1. NbC(100) contact to monolayer Bi2Te3: ML-r2SCAN+rVV10 unrelaxed work of separation 0.61 J/m²
2. In(101) contact to monolayer phosphorene: ML-r2SCAN+rVV10 unrelaxed work of separation 0.51 J/m²